Approximate values from a learned model for materials that may not exist

With ML-r2SCAN+rVV10 with HSE06 band edges, we obtain for single-layer BiOCl/RuO<sub>2</sub>(110) (remark: this method failed a lab check) an n-type Schottky barrier of 0.52 eV.
With ML-HSE06, we obtain for Na<sub>9</sub>Li<sub>3</sub>Ru<sub>6</sub>O<sub>25</sub> (R-3m, no. 166) a predicted band gap E<sub>g</sub> of 0.35 eV.
Calculations on BaNiWF<sub>7</sub> (P2<sub>1</sub>/c, no. 14) with ML-r2SCAN+U yield a CBM effective mass of 29 m₀.
Calculations on ZrNbCu<sub>2</sub>Ge<sub>4</sub> (P4mm, no. 99) with ML-r2SCAN yield a bulk modulus B<sub>0</sub> of 139 GPa.
Calculations on La6As2TeS3 (C2/m) with ML-r2SCAN+rVV10 yield a plasma energy of 3.36 eV.
With ML-r2SCAN+rVV10, we obtain for W(100) [Im-3m] deposited on trigonal Ag<sub>2</sub>BaS<sub>2</sub>(10-11) (remark: this method failed a lab check) a work of interfacial separation of 2.01 J/m^2.
Calculations on amorphous B<sub>17.9</sub>Zn<sub>12.2</sub>Al<sub>7.4</sub>Ca<sub>6.1</sub>O<sub>56.3</sub> with ML-r2SCAN with HSE06's shift (remark: a learned potential made the glass; this method failed a lab check) yield a predicted band gap energy by the Tauc method of 4.75 eV.
Calculations on cubic BaF<sub>2</sub>(111) deposited on tetragonal AuI(001) with ML-r2SCAN+rVV10 (remark: this method failed a lab check) yield a work of interfacial separation of 0.21 J/m^2.
Calculations on amorphous Si<sub>20.6</sub>La<sub>18.2</sub>O<sub>46.5</sub>N<sub>14.7</sub> with ML-r2SCAN (remark: a learned potential made the glass) yield a form. energy of -2.86 eV per atom.
Calculations on amorphous Hf<sub>22.2</sub>Nb<sub>5.5</sub>Mg<sub>3.8</sub>Al<sub>2.7</sub>O<sub>65.9</sub> with ML-r2SCAN (remark: a learned potential made the glass) yield a static relative permittivity ε<sub>r</sub> of 18.7.
With ML-r2SCAN+rVV10, we obtain for amorphous Ge36Zn28Ga22Pd14 oxide (remark: a learned potential made the glass) a material density of 5.02 g cm⁻³.
With ML-r2SCAN, we obtain for GaGe<sub>2</sub>Si<sub>2</sub>As (P3m1, no. 156) a modulus of rigidity (G) of 60 GPa.